# Estimates from a network trained on simulations for possibly hypothetical materials (not calculations)

Calculations on Pd on the Pt site in orthorhombic ZnPdPt2O6 (Cmmm) with ML-r²SCAN with HSE06 band edges (remark: further charges may be stable) yield a (0/−1) defect level above the top of the valence band of 1.39 eV. Calculations on a vanadium substitutional on Li in monoclinic RbLiMoO4 (Cc) with ML-HSE06 (remark: further charges may be stable) yield a (0/−1) defect level above the top of the valence band of 5.52 eV. Calculations on the Rb vacancy in cubic RbKSn2O3 (P213) with ML-HSE06 (remark: further charges may be stable) yield a (0/−1) defect level above the top of the valence band of 0.08 eV. With ML-r²SCAN+rVV10 with HSE06 band edges, we obtain for a N substitutional on S in rhombohedral CdInAsS (R3m) (remark: further charges may be stable) a (0/−1) defect level above the top of the valence band of 0.02 eV.